# Predictions of a model fitted to DFT for materials that may not exist (not first-principles results)

## AuBaSF (#67), O_F
ML-r²SCAN with HSE06 band edges results
remark: further charges may be stable
transition level ε(1-/0) measured from the VBM: 0.03 eV

## In2Zn3Se6 (#146), vanadium incorporated on the In sublattice
ML-DD-RSH-CAM results
remark: further charges may be stable
transition level ε(1-/0) measured from the VBM: 1.80 eV

## chalcopyrite MgGeSb2, Li_Mg
ML-DD-RSH-CAM results
remark: further charges may be stable
transition level ε(1-/0) measured from the VBM: 0.00 eV

## HgAg2GeS4 (#7), Sb_Ge
ML-r²SCAN with HSE06 band edges results
remark: further charges may be stable
transition level ε(1-/0) measured from the VBM: 1.39 eV

## Mn4Ag10O13 (#2), As_Mn
ML-r²SCAN with HSE06 band edges results
remark: further charges may be stable
transition level ε(1-/0) measured from the VBM: 1.32 eV

## AlTaNaSiO6 (#152), F_O
ML-HSE06 hybrid DFT results
remark: further charges may be stable
transition level ε(1-/0) measured from the VBM: 2.10 eV

## AlBa3P3 (#62), Sc_Al
ML-HSE06 hybrid DFT results
remark: further charges may be stable
transition level ε(1-/0) measured from the VBM: 1.64 eV

## magnesium pyrovanadate (#2), In_V
ML-r²SCAN with HSE06 band edges results
remark: further charges may be stable
transition level ε(1-/0) measured from the VBM: 1.84 eV

## In5AgSe8 (#111), Mg_In
ML-HSE06 hybrid DFT results
remark: further charges may be stable
transition level ε(1-/0) measured from the VBM: 0.16 eV

## cadmium germanium nitride (#122), Ga_N
ML-HSE06 hybrid DFT results
remark: further charges may be stable
transition level ε(1-/0) measured from the VBM: 2.11 eV

## Ca3B2S6 (C2/c), S vacancy
ML-HSE06 hybrid DFT results
remark: further charges may be stable
transition level ε(1-/0) measured from the VBM: 3.14 eV

## CdSbP (#5), O_P
ML-r²SCAN+rVV10 with HSE06 band edges results
remark: further charges may be stable
transition level ε(1-/0) measured from the VBM: 0.57 eV

## La2Ba2O5 (#14), V_La
ML-r²SCAN with HSE06 band edges results
remark: further charges may be stable
transition level ε(1-/0) measured from the VBM: 0.97 eV

## ZnAl10O16 (R3m), Pd on Zn's site
ML-r²SCAN with HSE06 band edges results
remark: further charges may be stable
transition level ε(1-/0) measured from the VBM: 5.23 eV

## ordered SnTe0.25S0.75 (#31), V_Sn
ML-DD-RSH-CAM results
remark: further charges may be stable
transition level ε(1-/0) measured from the VBM: 0.00 eV

## AlZn2CuTe4 (#121), Li_Zn
ML-HSE06 hybrid DFT results
remark: further charges may be stable
transition level ε(1-/0) measured from the VBM: 0.05 eV

## barium azide (#11), C_N
ML-DD-RSH-CAM results
remark: further charges may be stable
transition level ε(1-/0) measured from the VBM: 2.93 eV

## TiSr6O8 (#225), Li_Sr
ML-r²SCAN with HSE06 band edges results
remark: further charges may be stable
transition level ε(1-/0) measured from the VBM: 1.08 eV

## ordered AlSb0.5P0.5 (#122), Sb_Al
ML-r²SCAN+rVV10 with HSE06 band edges results
remark: further charges may be stable
transition level ε(1-/0) measured from the VBM: 1.79 eV

## Al4CaS7 (#31), Y_Ca
ML-r²SCAN with HSE06 band edges results
remark: further charges may be stable
transition level ε(1-/0) measured from the VBM: 3.95 eV

## yttrium oxide (#62), N_O
ML-r²SCAN with HSE06 band edges results
remark: further charges may be stable
transition level ε(1-/0) measured from the VBM: 2.14 eV

## Ir2Ta3Cs5O10 (#194), V_Ta
ML-HSE06 hybrid DFT results
remark: further charges may be stable
transition level ε(1-/0) measured from the VBM: 0.74 eV

## HfEr2S5 (#62), W_Hf
ML-HSE06 hybrid DFT results
remark: further charges may be stable; 4f levels left out
transition level ε(1-/0) measured from the VBM: 1.73 eV

## SnMg2SiP4 (#82), Pt_Mg
ML-r²SCAN with HSE06 band edges results
remark: further charges may be stable
transition level ε(1-/0) measured from the VBM: 1.32 eV